The following values are all machine-learning estimates of the named functional's results, rather than calculations or measurements. Some random noise has been added.

We report the estimated HSE binding energy of the complex (neutral pair from neutral constituents, energy cost of separating the pair) for the S(O)–V(O) pair in antiferrodistortive SrTiO3 as 0.29 eV.
Within estimated HSE, the pair binding energy (neutral charge states, negative if unbound) for the Hf_Te substitutional defect next to one Re atom in place of a host Te atom in 1L molybdenum ditelluride comes to 1.7 eV.
The predicted bulk-to-interface segregation energy for Zn at a site normally held by Ge at an interface site in the Yb$_{3}$Ge$_{5}$ (AlB2 type with ordered vacancies)/germanium(001) stack (remark: an idealized interface), using estimated r²SCAN, is -1.8 eV.
Next is the titanium nitride (001)/B-terminated ditantalum boride (001) boundary decorated with H at 0.41 monolayer coverage (remark: this method has passed no lab check, and failed one on pairs that react), where estimated r²SCAN+rVV10 puts the relaxed work of separation (cost per unit area of detaching the film, with the impurity on the more favourable face) at 1.7 J/m2.
The Eb (neutral pair from neutral constituents, energy released on pairing) for the Na-W pair (Na_{Ga}–W_{i}) in gallium arsenide, according to estimated HSE, is 2.11 eV.
As for aluminum(001) bonded to Ti-terminated titanium diboride (0001) with a sheet density of 4.2e14 Cr atoms per cm² in between (remark: not checked against measurements), the film-substrate work of separation (including relaxation, with the impurity remaining on the surface where it is more stable) with estimated r²SCAN comes out at about 4.25 J/m2.
We report the estimated HSE neutral-interstitial binding energy for interstitial Mo bound to the Sb3V cluster in diamond cubic Si (Fd-3m) as 2.1 eV.
Applied to the interface between silver(111) and tin dioxide (100) containing 4.0 atoms/nm² of F (remark: this method failed a lab check: a work of adhesion's change between two substrates), estimated r²SCAN+rVV10 gives the impurity-modified work of separation as 1.8 J/m2.
As for an interstitial Pd atom where lanthanum disilicide (ThSi2 type) meets germanium(001) (remark: an idealized interface), the segregation energy (energy change on moving the dopant from inside the semiconductor to its most stable interface site) with estimated r²SCAN comes out at -2.6 eV.
The short answer is that the estimated HSE binding energy E_b (neutral defects, positive if bound) for the complex formed by Sb incorporated on the W sublattice and Ti incorporated on the W sublattice in 2H-tungsten disulphide is 0.4 eV.
Estimated r²SCAN puts the segregation energy per atom (most stable interface position minus a position inside the semiconductor) for an extra Li atom between lattice sites located at the silicon(110)/cobalt disilicide boundary (remark: an idealized interface) at about -0.4 eV.
